β-(AlxGa1−x)2O3 (x = 0.25)/β-AlScO3 heterojunction, strained to β-Ga2O3 (−201) / an ML model of a dielectric-dependent hybrid + spin-orbit coupling (remark: this method failed a lab check) / hole barrier from the first layer into the second layer: 0.16 eV
RbPrO2 [R-3m] / ML-r2SCAN meta-GGA / static ε_r: 17.7
amorphous Ta65Si16Ba11La8 oxide / ML-r²SCAN with HSE06's shift (remark: a learned potential made the glass; this method failed a lab check) / estimated optical band gap E_g from the Tauc plot: 4.86 eV
C12H15NO4 [I4/m] / ML-r²SCAN+rVV10 / effective mass of holes: 8.9 m₀